Machine-learning estimates, not calculations

compound  space group  case  method  result
diamond cubic silicon  -  complex of vanadium in an interstitial position and substitutional arsenic  ML-HSE06  association energy ((As_Si-vanadium_i) (q = +1) formed from As_Si (q = +1) + vanadium_i (q = 0), energy cost of separating the pair) 0.16 eV
baddeleyite-type hafnium oxide  -  complex of yttrium substituting for hafnium and bromine substituting for oxygen  ML-estimated HSE06  association energy (Fermi level in the middle of the gap, energy cost of separating the pair) 0.49 eV
bixbyite indium oxide  -  complex of fluorine in an interstitial position and chlorine substituting for oxygen  ML-estimated HSE06  association energy (neutral defects, energy cost of separating the pair) 2.31 eV
wurtzite gallium nitride  P6_3mc, no. 186  complex of hydrogen in an interstitial position and lanthanum substituting for gallium  ML-predicted HSE06  association energy (Fermi level at the valence band maximum, energy cost of separating the pair) 0.48 eV
germanium-I  -  complex of substitutional vanadium and substitutional carbon  estimated HSE06  association energy (Fermi level at the conduction band minimum, energy cost of separating the pair) 0.47 eV
4H-silicon carbide  -  complex of iodine substituting for silicon and gold substituting for silicon  ML-predicted HSE06  association energy (neutral defects, energy cost of separating the pair) 3.25 eV
monoclinic zirconia  -  complex of iodine substituting for oxygen and gallium substituting for zirconium  ML-HSE06  association energy (neutral defects, energy cost of separating the pair) 5.66 eV
wurtzite aluminum nitride  P6_3mc, no. 186  complex of nickel in an interstitial position and magnesium substituting for aluminum  ML-estimated HSE06  association energy ((Mg_Al-Ni_i) (q = -1) formed from Mg_Al (q = -1) + Ni_i (q = 0), energy cost of separating the pair) 0.27 eV
2H-molybdenum disulfide  P6_3/mmc, no. 194  complex of lithium in an interstitial position and chromium in an interstitial position  surrogate HSE06  association energy ((Cr_i-Li_i) (q = +1) formed from Cr_i (q = 0) + Li_i (q = +1), energy cost of separating the pair) 0.21 eV
β-gallium oxide  -  complex of beryllium substituting for gallium and arsenic substituting for oxygen  ML-predicted HSE06  association energy (Fermi level at the conduction band minimum, energy cost of separating the pair) -0.31 eV
θ-alumina  C2/m, no. 12  complex of hafnium substituting for aluminum and arsenic substituting for aluminum  ML-HSE06  association energy ((As_Al-Hf_Al) (q = -1) formed from As_Al (q = -1) + Hf_Al (q = 0), energy cost of separating the pair) 1.64 eV
cubic scandium oxide  Ia-3, no. 206  complex of zirconium substituting for scandium and lithium substituting for scandium  ML-estimated HSE06  association energy (neutral defects, energy cost of separating the pair) 4.53 eV